Estimates, from a fitted model

For each compound: ML-estimated thermal conductivity [W/(cm K)]; ML-estimated volume per atom [Å³]
Hg0.3Zn0.7In4As4Se = 0.0276 27.3
TbGdAs2 = 0.0361 24.7
ScAgS2 (Pna21) = 0.0117 19.88
Zn0.84Cd0.04Mg0.1128Ni0.0072O = 0.095 12.15
Al0.58Ga0.42N = 0.361 10.84
Rb5Li2NdF10 = 0.0078 17.46
Tb4CrBrO7 = 0.0201 14.40